# Neural-network predictions for known or invented materials (not first-principles results)

Calculations on In7Ni5AgPt6 (space group R-3m) with ML-r2SCAN yield a max. atomic moment of 0.52 μB.